Machine-learning estimates, not calculations

LaAlO3 (space group R-3c), interstitial Sn atom carrying total charge 0, rhombohedral; ML-predicted r2SCAN; migration barrier 1.02 eV
rutile GeO2, Be atom at an interstitial site carrying total charge +2; surrogate r2SCAN; kinetic barrier to long-range diffusion 0.73 eV
zinc-blende InP, Lu(i) in the +3 charge state; estimated r2SCAN; hopping barrier for long-range diffusion 1.57 eV
SiC (space group P63mc), C-site O with an adjacent C vacancy with charge -2, 4H; estimated HSE06; migration barrier 3.87 eV
polar orthorhombic HfO2, B atom at an interstitial site with charge +1; estimated r2SCAN; migration barrier 1.21 eV
CaF2, diffusing Hf interstitials carrying total charge +2, fluorite-type; surrogate r2SCAN; migration barrier 2.07 eV
zinc-blende ZnTe, interstitial Ta atom carrying total charge +4; ML-estimated r2SCAN; migration energy 1.67 eV
BAs, Si_int in charge state 0, zinc-blende; ML-r2SCAN; migration barrier 1.21 eV